Surrogate-model predictions

We ran ML-estimated r²SCAN+rVV10 on the R-3m B13C2(01-12)/R-3m Ba3V2O8(0001) interface (remark: this method failed a lab check: work of separation) and found that its work of interfacial separation is 1.22 J/m². We ran ML-estimated r²SCAN+rVV10 on the R-3m RbDyO2(0001)/F-43m InP(100) interface and found that its work of interfacial separation is 0.44 J/m². We ran ML-estimated r²SCAN+rVV10 on the Fm-3m KH(110)/F-43m GaP(100) interface and found that its work of interfacial separation is 1.28 J/m². When P4/mmm SrNb4O6(001) on Pm-3n V3Sb(110) is calculated with ML-estimated r²SCAN+rVV10, the work of interfacial separation is 2.98 J/m². When the Pmc21 InGaN2(010) [wurtzite (10-10)]/Pnma Sr2Sn(100) interface is calculated with ML-estimated r²SCAN+rVV10, the work of interfacial separation is 1.84 J/m². When the Cmcm NiB(111)/I4/mmm NbPd3(001) interface is calculated with ML-estimated r²SCAN+rVV10, the work of interfacial separation is 4.04 J/m². We ran ML-estimated r²SCAN+rVV10 on Fm-3m RbBr(110) on Fm-3m K2SnCl6(110) and found that its work of interfacial separation is 0.3 J/m². When the P-6m2 WC(10-10)/Pnma PtSi(011) interface is calculated with ML-estimated r²SCAN+rVV10, the work of interfacial separation is 2.61 J/m².